Estimated by a model fitted to DFT

monoclinic HfO2, Hf monovacancy next to the As-on-Hf substitution by ML-predicted HSE06 (remark: shallow levels aren't counted) → transition level above valence band (-3/-5) 4.21 eV
diamond, Ge on C's site next to interstitial Li by estimated HSE06 → complex binding energy with E_F at mid-gap 0.27 eV
orthorhombic Si2N2O, Na substituting for Si next to S on the O site by ML-HSE06 → binding energy (positive if they attract) (Fermi level at the conduction band's bottom) 0.19 eV
cuprite Cu2O, complex of Ca substituting for Cu and an extra, interstitial Fe atom by ML-estimated HSE06 → binding energy in the neutral charge state 0.82 eV
zinc-blende GaSb, Co(i) with charge +1 by ML-r2SCAN → migration enthalpy 0.41 eV
zinc-blende ZnTe, substitutional Si on the Zn sublattice beside Se at a Te site by surrogate HSE06 → energy released by the reaction Se_Te(0) + Si_Zn(0) → Se_Te–Si_Zn(0) 0.5 eV
In0.5Ga0.5As, with In and Ga in alternate (001) planes (the real alloy is mostly random), complex of copper at a gallium site and a zinc atom occupying a gallium site by ML-estimated HSE06 → binding energy, neutral complex from neutral partners 0.1 eV
α-Al2O3, N substituting for O in the first coordination shell of substitutional Nb on the Al site by ML-estimated HSE06 (remark: shallow levels aren't counted) → transition level above valence band (-1/-2) 7.69 eV
diamond-cubic Ge (Fd-3m), N_i defect paired with a vacant Ge site at nearest-neighbour distance by estimated HSE06 → pair binding energy for a Fermi level at mid-gap 2.24 eV
zinc-blende BAs, Na interstitial beside Ba substituting for B by ML-predicted HSE06 (remark: shallow levels aren't counted) → +2/+1 charge-state transition energy above the VBM 0.15 eV
zinc-blende SiGe, C replacing a Si atom next to substitutional O on the Ge sublattice, an ordered alloy by ML-HSE06 → binding energy (positive if they attract) (between neutral defects) 0.86 eV
Si3N4 (P63/m), +2 state of Cd_i, β-phase by estimated r2SCAN → energy barrier for diffusion (excluding formation) 0.05 eV